ML-r2SCAN with HSE06 band edges gives ErSi on ZnO(000-1) (remark: this method failed a lab check; 4f levels left out) an electron barrier height of -0.08 eV.

an ML model of a dielectric-dependent hybrid+SOC predicts that the PbSnO3–LaScO3 heterointerface grown on SrZrO3(001) (remark: this method failed a lab check) has a valence band offset (first layer relative to the second layer) of 0.55 eV.

ML-r2SCAN+rVV10 predicts that a (0001)-oriented surface of AuAlS2 (P63/mmc, no. 194) has an ionization potential (IP) of 5.55 eV.

ML-DFT (r2SCAN) predicts that Hg2WO5 (P1, no. 1) (remark: without LO-TO splitting) has a highest optical phonon frequency at Γ of 949 1/cm.